1. rhombohedral Zr8NP3S4 (R-3m, no. 166): ML-DFT (r2SCAN) volume-specific absorption cross-section σ_abs/V of a small sphere in H₂O (400–700 nm) 24.3 μm²/μm³
2. hexagonal intermetallic La3Mg (P63/mmc, no. 194): ML-DFT (r2SCAN) volume-specific absorption cross-section σ_abs/V of a small sphere in H₂O (400–700 nm) 16.5 μm²/μm³